Hf4Ta2NO4 [P2]
functional: ML-DFT-PBEsol
resistivity ρ at 300 K: 36.2 μΩ cm

LaZn6In8 [R-3]
functional: ML-DFT-r2SCAN
resistivity ρ at 300 K: 29.7 μΩ cm

SmNbB4 [P6/mmm]
functional: ML-DFT-PBEsol
resistivity ρ at 300 K: 8.6 μΩ cm

Nb4Si [P4/nmm]
functional: ML-DFT-PBEsol
resistivity ρ at 300 K: 54 μΩ cm

Sc5Ge3S [P63/mcm]
functional: ML-DFT-r2SCAN
resistivity ρ at 300 K: 104 μΩ cm

La6Mg23Bi [Fm-3m]
functional: ML-DFT-r2SCAN
resistivity ρ at 300 K: 117 μΩ cm

YZrSi2 [Amm2]
functional: ML-DFT-r2SCAN
resistivity ρ at 300 K: 26.8 μΩ cm

Ge3As2 [I41/amd]
functional: ML-DFT-r2SCAN
resistivity ρ at 300 K: 27.5 μΩ cm

ScPt2Sn [P4/mmm]
functional: ML-PBEsol + SOC
resistivity ρ at 300 K: 30.0 μΩ cm

Cr3Si-type Nb3Sb
functional: ML-PBEsol + SOC
resistivity ρ at 300 K: 67 μΩ cm

ordered Y3Ga0.25Al1.75 [I4/mcm]
functional: ML-DFT-PBEsol
resistivity ρ at 300 K: 178 μΩ cm

ZnTi4N5 [I4/m]
functional: ML-DFT-PBEsol
resistivity ρ at 300 K: 30.2 μΩ cm

ScCeN2 [P4/mmm]
functional: ML-DFT-PBEsol
resistivity ρ at 300 K: 26.3 μΩ cm

Ni5Ir3Pd4Ru2Pt6 [Pmmm]
functional: ML-DFT-r2SCAN
resistivity ρ at 300 K: 20.8 μΩ cm

K3Na2Ca [P63cm]
functional: ML-DFT-r2SCAN
resistivity ρ at 300 K: 13.8 μΩ cm

CaGe [Cmcm]
functional: ML-DFT-r2SCAN
resistivity ρ at 300 K: 36.0 μΩ cm

Zr3Al2O [P312]
functional: ML-DFT-r2SCAN
resistivity ρ at 300 K: 100 μΩ cm

Ta2Mn7Si5B2 [P4/mbm]
functional: ML-DFT-PBEsol
resistivity ρ at 300 K: 101 μΩ cm

MnIrPd [P4/mmm]
functional: ML-DFT-PBEsol
resistivity ρ at 300 K: 18.7 μΩ cm

Ta3Mn4Nb6Cr3Fe2 [I-4]
functional: ML-DFT-r2SCAN
resistivity ρ at 300 K: 65 μΩ cm

MgCoIr [Cmcm]
functional: ML-DFT-r2SCAN
resistivity ρ at 300 K: 25.8 μΩ cm

SrPdSn3 [R-3]
functional: ML-PBEsol + SOC
resistivity ρ at 300 K: 40.4 μΩ cm

HfAl2Mg3 [P4/nmm]
functional: ML-DFT-r2SCAN
resistivity ρ at 300 K: 15.9 μΩ cm

MoN [P-62m]
functional: ML-PBEsol + SOC
resistivity ρ at 300 K: 19.3 μΩ cm

Pt2CuPb [F-43m]
functional: ML-DFT-r2SCAN
resistivity ρ at 300 K: 16.6 μΩ cm

Sc3CuSiSb3 [P1]
functional: ML-DFT-r2SCAN
resistivity ρ at 300 K: 36.4 μΩ cm

In3SiTe2 [Immm]
functional: ML-DFT-r2SCAN
resistivity ρ at 300 K: 23.8 μΩ cm

YTi8Tc5Ge6 [I4/mcm]
functional: ML-DFT-r2SCAN
resistivity ρ at 300 K: 122 μΩ cm

La4F3 [R-3m]
functional: ML-DFT-PBEsol
resistivity ρ at 300 K: 115 μΩ cm

TeNb2 [Immm]
functional: ML-DFT-PBEsol
resistivity ρ at 300 K: 74 μΩ cm

Ca5Ag6Ge6 [Im-3m]
functional: ML-DFT-r2SCAN
resistivity ρ at 300 K: 26.3 μΩ cm

Ni2ZnS [Fm-3m]
functional: ML-DFT-r2SCAN
resistivity ρ at 300 K: 43.9 μΩ cm